Neural-network predictions (not simulated directly).

compound	symmetry	functional	formation energy [eV per atom]
Ac₃Zn₅Ga₅CoO₁₈	P321, #150	ML-r²SCAN	-2.3
SeY2Al3	Cmmm	ML-r²SCAN	-0.8
Sr₃IrO₆	R3̄, #148	ML-r²SCAN	-2.3
Ba2SnMo2N4	Immm	ML-GGA-PBEsol	-0.6
Gd₂Sc₂Ti₆C₁₁	Pm, #6	ML-r²SCAN	-0.6
Mg₄Zn₇Al₁₀	P3̄, #147	ML-r²SCAN	0.0
Sc2ThS5	Pnma	ML-r²SCAN	-2.2
InPo	F4̄3m, #216	ML-r2SCAN+rVV10	-0.2
Ru₂GaSb	P4mm, #99	ML-r2SCAN+rVV10	-0.1
BaCuZnY₂	I4̄m2, #119	ML-r²SCAN	-0.1
Mo₄PdGa₃C₂	P3̄m1, #164	ML-r²SCAN	-0.2
Sc₄SnSbN₂	P6̄m2, #187	ML-r²SCAN	-1.4